These calculated values have been blurred a little, so none is exact

fcc Rh, H(i) | approximate r2SCAN | hopping barrier for long-range diffusion (in all three dimensions): 0.03 eV
SiC [F-43m], interstitial Al atom, q = +3, 3C | approximate HSE06 | long-range migration barrier (in all three dimensions): 2.97 eV
C [Fd-3m], S migration by the vacancy mechanism, diamond-cubic, on C's site, paired with a vacancy of C, charge 0 | approximate r2SCAN (remark: The program warned of excitonic_instability at the lowest form or on the highest hop, so an electronic state may not be the lowest) | long-range migration barrier (in all three dimensions): 8 eV
HfZrO4, Cr interstitial in charge state 0, ordered ferroelectric, unpaired electrons: 2 | approximate HSE06 (remark: If the spin changes on the way, to 4 unpaired electrons, the barrier in r2SCAN could be as low as 1.94 eV; If the spin changes on the way, to 4 unpaired electrons, the barrier in HSE06 could be as low as 1.79 eV) | rate-limiting migration barrier (along [1 0 0]): 2.83 eV
zinc-blende ZnSe, Si(i), q = +2 | approximate r2SCAN | rate-limiting migration barrier (in all three dimensions): 0.11 eV
Si3N4, interstitial H atom [+1], β-phase | approximate r2SCAN | migration enthalpy (along [0 0 1]): 1.02 eV
MoS2, Pd interstitial, q = 0, bulk 2H | approximate HSE06 | energy barrier for diffusion (excluding formation) (within the (0 0 1) plane): 0.65 eV
zinc-blende CdTe, Ni_int(0) | approximate r2SCAN (remark: The lowest form's or the saddle's largest moves, in the smaller cell and then in HSE06, add up to over 0.8 Å, so HSE06's value is less sure) | migration enthalpy (in all three dimensions): 0.32 eV
BeO, diffusing Cl interstitials carrying total charge +1, wurtzite | approximate r2SCAN | hopping barrier for long-range diffusion (within the (0 0 1) plane): 1.72 eV
silicon, Sb_Si–V_Si pair in charge state -1 | approximate r2SCAN | migration barrier (in all three dimensions): 1.07 eV
β-Ga2O3, In_Ga + V_Ga complex with charge -3 | approximate HSE06 (remark: The r2SCAN search in the smaller supercell gave a path whose top lies 0.4 eV above this path's highest saddle in that same cell) | kinetic barrier to long-range diffusion (along [0 1 0]): 2.18 eV
Al2O3, C on O moving with a neighbouring V_O in the -2 charge state, corundum | approximate r2SCAN (remark: At the highest saddle the closed shell isn't the lowest electronic state) | migration barrier (in all three dimensions): 5.21 eV
YOF, P atom at an interstitial site in charge state +5, rhombohedral | approximate HSE06 (remark: r2SCAN's barrier changed by -0.77 eV from the smaller supercell to the larger, so it may not be converged in the cell's size; In r2SCAN another form that isn't compact lies up to 0.1 eV below the one that the barrier counts from; In r2SCAN the search met a form with two or more host atoms on other elements' sites, 4.0 eV under the path's top; The r2SCAN search in 96 sites also met a path whose top is at only about 1.8 eV; The lowest form's or the saddle's largest moves, in the smaller cell and then in HSE06, add up to over 0.8 Å, so HSE06's value is less sure) | migration energy (within the (0 0 1) plane): 2.1 eV
TaC, Ni_Ta–V_Ta complex, rock-salt | approximate r2SCAN | migration energy (in all three dimensions): 3.76 eV
GaAs [F-43m], migration of interstitial N, zinc-blende, charge 0, unpaired electrons: 1 | approximate HSE06 | migration barrier (in all three dimensions): 1.55 eV
YF3 [Pnma], nickel migration by the interstitial mechanism, orthorhombic, charge 0 | approximate r2SCAN | long-range migration barrier (along [0 1 0]): 0.87 eV